# Properties predicted by machine learning

PtY (space group Fm3̄m, no. 225), (111) surface plane | ML-r2SCAN+rVV10 | surface energy 1.46 J/m2